Surrogate-model predictions

Compound, Space group, System, Method, Remark, Result
wurtzite GaN, P63mc, C on Ga's site next to interstitial Ga, ML-estimated HSE06, -, binding energy of the complex for neutral defects (isolated defects minus complex) 4.29 eV
YOF, R-3m, "Sb migration by the interstitial mechanism, rhombohedral, charge +3", surrogate r²SCAN, -, migration barrier 2.15 eV
monoclinic HfO2, -, Ag-Y pair (Ag_{Hf}–Y_{Hf}), estimated HSE06, shallow levels aren't counted, (3−/4−) defect level above the top of the valence band 2.32 eV
monoclinic ZrO2, "P21/c, No. 14", P-Ti pair (P_{Zr}–Ti_{Zr}), ML-estimated HSE06, -, binding energy of the complex for P_{Zr}^1+ + Ti_{Zr}^1- ⇌ (P_{Zr}–Ti_{Zr})^0 (isolated defects minus complex) 0.51 eV